Machine-learning estimates (not calculations):

According to an ML model of a learned potential, non-crystalline 60Sc2O3-40Al2O3 (mol%) has a mass density (ρ) of 3.55 g cm⁻³.
According to ML-r2SCAN+rVV10, the interface between Al3Sc(111) and GeO2(110) (rutile structure) (remark: this method failed a lab check) has an interfacial cleavage energy of 1.79 J m⁻².